Calculated results with some random noise added

With approximate HSE06, we obtain for N migration by the vacancy mechanism in La2O3 [P-3m1] (hexagonal, on O's site, paired with a vacancy of O, charge -1) (remark: At the highest saddle the closed shell isn't the lowest electronic state) an Em in the (0 0 1) plane of 2.22 eV.